Values estimated by a neural network (not first-principles results).

compound & space group & system & functional & remark & result \\
\hline
gudmundite (FeSbS) & - & substitutional P impurity at the S site & ML-r²SCAN with HSE06 band edges & further charges may be stable & (1+/0) thermodynamic transition level above the valence band edge 0.4 eV \\
ZrTiO4 & P2/c & Zr and Ti on each other's sites, charge: 0 & ML-DFT (r2SCAN) & - & antisite pair formation energy (nearby sites) 1.1 eV \\
Cs₃Pu₃Mg₄Sc₄Te₁₆ & R3̄m & - & ML-r²SCAN+rVV10 & - & predicted band gap E_g 0.5 eV \\
Mg₇V₉Cu₇Sn₈O₄₇ & P1 & - & ML-r²SCAN+U & - & predicted band gap E_g 0.5 eV \\
Rb₃GaP₂ & Ibam & - & ML-hybrid DFT (HSE06) & - & predicted band gap E_g 1.5 eV \\
Li5Zn2N3 & R-3m & - & ML-hybrid DFT (HSE06) & - & predicted band gap E_g 1.6 eV \\
DyAl₂AgPt & P4/nmm & - & ML-DFT (r2SCAN) & - & G-modulus 37 GPa \\
LaPd₃In₂ & Pnma & - & ML-DFT (r2SCAN) & - & predicted band gap E_g 0.0 eV \\
amorphous SiO₂/HfO₂ gate stack with 75% Cr–25% Lu oxide dipole layer & - & - & ML-DFT (r2SCAN) & a learned potential made the glass; this method failed a lab check; the HfO2 is largely crystalline & V_th shift -0.23 V \\
ordered CsSiS₀.₅Se₁.₅ & P1 & - & ML-hybrid DFT (HSE06) & - & predicted band gap E_g 3.5 eV \\
TaMgSi (130) surface & C2 & - & ML-DFT (r2SCAN) & - & E_surf 1.7 J/m2 \\
cubic Fe₄N(100)/tetragonal CuInSe₂(101) & - & - & ML-r²SCAN+rVV10 & this method failed a lab check & W_sep 2.2 J/m2 \\